{"formula": "glassy Si0.77Sc0.19Y0.04O1.72N0.11", "xc": "ML-HSE06", "remark": "a learned potential made the glass", "estimated electronic band gap taking tail states into account [eV]": 5.1}
{"formula": "amorphous Si90Ta6Ti4 oxynitride with 31% N", "xc": "ML-r2SCAN", "remark": "a learned potential made the glass", "estimated electronic band gap taking tail states into account [eV]": 2.3}
{"formula": "glassy Se49Ge28As13Si10", "xc": "ML-HSE06", "remark": "a learned potential made the glass", "estimated E_gap (excl. tail states) [eV]": 2.0}
{"formula": "glassy S50Ge22Te16As12", "xc": "ML-r²SCAN+D3", "remark": "a learned potential made the glass", "estimated E_gap (excl. tail states) [eV]": 1.7}
{"formula": "glassy Ta2O5-MgO-SiO2 (molar ratio 41.8:38.3:19.9)", "xc": "ML-HSE06", "remark": "a learned potential made the glass", "estimated electronic band gap taking tail states into account [eV]": 4.8}
{"formula": "glassy Si0.53Sc0.32Al0.15O0.92N0.56", "xc": "ML-r2SCAN", "remark": "a learned potential made the glass", "estimated electronic band gap taking tail states into account [eV]": 3.1}
{"formula": "glassy Si0.52Al0.41Y0.07O1.01N0.5", "xc": "ML-HSE06", "remark": "a learned potential made the glass", "estimated electronic band gap taking tail states into account [eV]": 4.5}
{"formula": "glassy SiO2-SrO-Ta2O5 (molar ratio 54.3:39.4:6.4)", "xc": "ML-HSE06", "remark": "a learned potential made the glass", "estimated electronic band gap taking tail states into account [eV]": 5.3}
{"formula": "amorphous Te22Si10S7Se61", "xc": "ML-HSE06", "remark": "a learned potential made the glass", "estimated E_gap (excl. tail states) [eV]": 1.9}
{"formula": "amorphous Si73Sc27 oxynitride with 18% N", "xc": "ML-r2SCAN", "remark": "a learned potential made the glass", "estimated electronic band gap taking tail states into account [eV]": 3.4}
{"formula": "amorphous Al60Si38La2 oxynitride with 15% N", "xc": "ML-r2SCAN", "remark": "a learned potential made the glass", "estimated electronic band gap taking tail states into account [eV]": 3.5}
{"formula": "amorphous Al61Ta23Pt16 oxide", "xc": "ML-HSE06", "remark": "a learned potential made the glass", "estimated electronic band gap taking tail states into account [eV]": 4.6}
{"formula": "glassy Si0.75Al0.17Y0.08O1.71N0.11", "xc": "ML-r2SCAN", "remark": "a learned potential made the glass", "estimated electronic band gap taking tail states into account [eV]": 4.2}
{"formula": "glassy Si0.66Sr0.28Mg0.06O1.01N0.43", "xc": "ML-r2SCAN", "remark": "a learned potential made the glass", "estimated electronic band gap taking tail states into account [eV]": 3.4}
{"formula": "amorphous Sb63Ta37 oxide", "xc": "ML-HSE06", "remark": "a learned potential made the glass", "estimated electronic band gap taking tail states into account [eV]": 3.9}
{"formula": "amorphous Sb63Al27Y10 oxide", "xc": "ML-r2SCAN", "remark": "a learned potential made the glass", "estimated electronic band gap taking tail states into account [eV]": 2.8}
{"formula": "glassy SiO2-La2O3-Al2O3-SrO (molar ratio 69.2:15.1:10.7:5)", "xc": "ML-HSE06", "remark": "a learned potential made the glass", "estimated electronic band gap taking tail states into account [eV]": 5.7}
{"formula": "glassy GeO2-Sc2O3-Y2O3-TiO2 (molar ratio 71.6:16.7:6.8:4.9)", "xc": "ML-r2SCAN", "remark": "a learned potential made the glass", "estimated electronic band gap taking tail states into account [eV]": 3.7}
{"formula": "glassy S44Ge28Se16Sb12", "xc": "ML-HSE06", "remark": "a learned potential made the glass", "estimated E_gap (excl. tail states) [eV]": 2.4}
{"formula": "amorphous Si92Y4Ti4 oxynitride with 31% N", "xc": "ML-HSE06", "remark": "a learned potential made the glass", "estimated electronic band gap taking tail states into account [eV]": 3.5}
{"formula": "glassy GeO2-Ta2O5-Y2O3 (molar ratio 87:7.9:5.1)", "xc": "ML-HSE06", "remark": "a learned potential made the glass", "estimated electronic band gap taking tail states into account [eV]": 4.8}
{"formula": "glassy MgO-SiO2-SrO (molar ratio 51:26:23)", "xc": "ML-HSE06", "remark": "a learned potential made the glass", "estimated electronic band gap taking tail states into account [eV]": 5.0}
{"formula": "glassy S64Se22Ga14", "xc": "ML-r²SCAN+D3", "remark": "a learned potential made the glass", "estimated E_gap (excl. tail states) [eV]": 1.5}
{"formula": "glassy Ge39Se32As29", "xc": "ML-r²SCAN+D3", "remark": "a learned potential made the glass", "estimated E_gap (excl. tail states) [eV]": 1.3}